Approximate values from a learned model for known or invented materials:

When YbCuIr (space group Pnma) is calculated with ML-r2SCAN, the interband ε2 (3 eV) is 14.6. When CaCeB₈Mo₂ (space group P1) is calculated with ML-r2SCAN, the interband ε2 (3 eV) is 15.0. When Y₅AgGa₄ (space group P4/mmm) is calculated with ML-r2SCAN, the interband ε2 (3 eV) is 13.5. We ran ML-r2SCAN on HoCuBi (space group F-43m) and found that its interband ε2 (3 eV) is 15.5. We ran ML-r2SCAN on ScTi₂Pu₅ (space group Cmmm) and found that its interband ε2 (3 eV) is 17.3. When Hf₃Ni₂Ir (space group P4/mmm) is calculated with ML-r2SCAN, the interband ε2 (3 eV) is 11.2. We ran ML-r2SCAN on SrPd₂InGa₄ (space group R3̄m) and found that its interband ε2 (3 eV) is 11.0. We ran ML-r2SCAN on Sr4InSn3 (space group Pmm2) and found that its interband ε2 (3 eV) is 12.2. When Ac₃Os (space group R3̄c) is calculated with ML-r2SCAN, the interband ε2 (3 eV) is 12.3. We ran ML-r2SCAN on SrHfZrPt₂ (space group I4̄m2) and found that its interband ε2 (3 eV) is 8.1. We ran ML-r2SCAN on Ni5RhTe12 (space group C2/m) and found that its interband ε2 (3 eV) is 9.7. When Mg₃InAl₃ (space group C2/m) is calculated with ML-r2SCAN, the interband ε2 (3 eV) is 8.5. When LaY₂Pt (space group Pmmm) is calculated with ML-r2SCAN, the interband ε2 (3 eV) is 8.1. We ran ML-r2SCAN on Zr₁₄CoSi₃Bi₂Sb₆ (space group P6̄2m) and found that its interband ε2 (3 eV) is 14.4. When Ag₃SbSe₄ (space group C2) is calculated with ML-r2SCAN, the interband ε2 (3 eV) is 7.36. We ran ML-r2SCAN on ZnSb₄ (space group Im3̄m) and found that its interband ε2 (3 eV) is 8.5.